Estimates, from a fitted model

Columns: ML-estimated ΔH_f [eV per atom]; ML-estimated α_L [ppm/°C]
Sb0.8Ga0.2: -0.08, 12
NaH2ClO: -1.46, 31
Hf2Sn3: -0.44, 12
GdFeS3 (Pnma): -1.45, 13
potassium calcium chloride (KCaCl3): -2.60, 29
BaF2(H2O)2: -2.06, 24
BaZnW2O8 (P-3m1): -2.45, 10
NaHoS8Ru3: -0.95, 11
RbScCrSbSe6: -0.97, 17
Gd2CuMg: -0.17, 17
NbAl1.6Co0.4: -0.47, 10
Co2TaCl: -0.54, 12
TiH3: -0.27, 15
Ce3As4: -1.38, 14
ScH6SeCl7: -1.05, 28
HfIr: -0.98, 8
Sr3La2Ir4O14: -2.19, 9
ErHf2Pb: -0.42, 10
NaEuF4: -3.81, 17
BiSCl0.87I0.13: -0.66, 21
Li4Al3H13: -0.21, 23
NbAl0.5Cu1.5: -0.22, 11